## NbS₂–1L-ZrNCl interface
ML-r2SCAN+rVV10 results
rigid work of separation: 0.24 J m-2